Machine-learning estimates (not simulated directly).

At the ML-r2SCAN level, Mg2Pt5As (Pbam, no. 55) shows an energy of formation of -0.6 eV per atom.
At the ML-r2SCAN level, a (-311)-oriented SrZr2O5 surface (P1, no. 1) shows an ionization potential of 5.5 eV.
At the ML-r2SCAN with hybrid band edges level, an a-Sm0.7Ba0.3O1.35 gate dielectric on Si (remark: a learned potential made the glass; this method failed a lab check; 4f levels left out) shows an electron barrier of 1.3 eV.
According to ML-HSE06, Na2NiCrF7 (Imma) has an estimated band gap of 5.3 eV.
At the ML model of a dielectric-dependent hybrid + SOC level, LaAlxSc1−xO3 (x = 0.25)/BaTiO3 on NdGaO3(001) (remark: this method failed a lab check) shows an electron barrier from the first layer into the second of -2.9 eV.
According to ML-r2SCAN and HSE06, AgGeTeO6 (C2/c, no. 15) has a static permittivity of 11.
At the ML-HSE06 level, C10H10N4PtS4 (P-1, no. 2) shows an estimated band gap of 1.4 eV.
According to ML-r2SCAN+rVV10 with HSE06 band edges, a hexagonal Ti(0001)/cubic CdS(111)A Schottky contact (remark: this method failed a lab check) has an electron barrier of 0.1 eV.
According to ML-r2SCAN+rVV10 with HSE06 band edges, the orthorhombic Nd2S3(101)/cubic CdTe(100) interface, coincidence cell 2 (remark: 4f levels left out) has a valence offset (film less substrate) of -0.7 eV.
According to ML-r2SCAN, the (01-14) surface of Ta6Ru2FeBe3 (P-3m1) has a work function of 4.6 eV.
At the ML-HSE06 level, RbNaSrTiO4 (R3c, no. 161) shows an estimated band gap of 5.5 eV.
According to ML-r2SCAN with HSE06 band edges, Pt3Si on GaAs(110) (remark: this method failed a lab check) has an electron barrier of 0.7 eV.
At the ML-r2SCAN+rVV10 level, Rb2GeSe4 (C2/m, no. 12) (calculated at 300 K) shows an isotopically pure lattice thermal conductivity of 0.5 W/(m K).
At the ML-r2SCAN level, a crystalline AgMo gate electrode on a-SiO2 (remark: a learned potential made the glass) shows a unrelaxed work of separation of 0.6 J/m².
At the ML-r2SCAN+rVV10 level, Sn6Te5Se (Pmc21) shows a shear modulus of 21 GPa.
At the ML-r2SCAN level, the (011) surface of AmBO3 (Pnma) shows an ionization potential of 4.1 eV.